Rough figures, taken from calculations and perturbed at random

## polar orthorhombic HfO2, complex of the Sr-on-Hf substitution and Al on the Hf sublattice at nearest-neighbour separation
approximate HSE06 results
remark: the host may rearrange around Al_Hf–Sr_Hf(-1)
CBM-referenced depth of ε(-1/-3): 4.08 eV

## rhombohedral LaAlO3, vacancy on the La site paired with a H atom at an interstitial site
approximate HSE06 results
remark: the host may rearrange around v_La–H_i(+1); the host may rearrange around v_La–H_i(0)
+1/0 transition level relative to the CBM (downward): 5.02 eV

## wurtzite AlN, Li on Al's site next to Zn on Al's site
approximate HSE06 results
depth of the +1/0 level below the CBM: 5.48 eV

## β-Si3N4, Sn atom occupying a Si site
approximate HSE06 results
0/-2 thermodynamic level below the CBM: 1.78 eV

## wurtzite BeO, B on Be's site next to Li on Be's site
approximate HSE06 results
remark: some electrons of B_Be–Li_Be(-4) may be the host's own; B_Be–Li_Be(-4) may not be converged; B_Be–Li_Be(-6) can rearrange into a lower defect; some electrons of B_Be–Li_Be(-6) may be the host's own; B_Be–Li_Be(-6) may not be converged
depth of the -4/-6 level below the CBM: -0.24 eV

## alpha-quartz SiO2 in P3221, C substituting for Si in the first coordination shell of As occupying one Si site
approximate HSE06 results
remark: the host may rearrange around As_Si–C_Si(-1)
transition level below conduction band (+1/-1): 3.91 eV

## wurtzite GaN, nearest-neighbour pair of a vacancy left by a missing Ga atom and one Mn atom in place of a host Ga atom
approximate HSE06 results
-2/-3 transition level relative to the CBM (downward): 0.65 eV

## InGaZnO4 in P2/m, N_O-F_i pair, an ordered alloy
approximate HSE06 results
remark: N_O–F_i(0) can rearrange into a lower defect; the host may rearrange around N_O–F_i(0); N_O–F_i can rearrange into a lower defect
0/-1 level below the conduction band minimum: 0.57 eV